Surrogate-model predictions

TaIr3(110)/ZrIr3(111) interface by surrogate r2SCAN+rVV10 → work of separation 4.87 J/m²